According to ML-r2SCAN+rVV10, Cs$_{2}$SnTe$_{4}$Zn (Fddd) (temperature: 300) has an average LTC at 300 K excluding isotope scattering, from r2SCAN Boltzmann transport calculations of 0.37 W/m·K.